Properties predicted by machine learning for materials that may not exist (not calculations).

ML-DFT (r2SCAN) predicts that Mn6H (No. 12) has an estimated electronic band gap of 0.00 eV.